{"compound": "LaTb3NpIn3Ni4", "space_group": "P4/mmm", "method": "ML-r2SCAN", "resistivity times mean free path along best axis [×10⁻¹⁶ Ω m²]": 20.2}